Estimates, from a fitted model

Columns: ML-estimated Young's modulus [gigapascals]; ML-estimated bulk modulus [GPa]; ML-estimated enthalpy of formation [eV/atom]
KMgB$_{2}$As$_{3}$ | 50.1, 30.7, -0.29
Hf$_{0.41}$Nb$_{0.59}$S$_{2}$ | 69, 48.0, -1.4
Cr$_{2}$TeP$_{2}$C | 144, 89, -0.22
Ti$_{0.4}$Nb$_{0.6}$C$_{0.98}$ | 509, 280, -0.9
FeAlCu$_{2}$ | 145, 131, -0.13
AlTi$_{6}$GeC$_{4}$ | 311, 166, -0.9
Ge$_{3}$NiMo$_{3}$ | 259, 189, -0.24
tetragonal Fe$_{1.6}$Pd$_{6.4}$ [P4/mmm, no. 123] | 170, 183, -0.12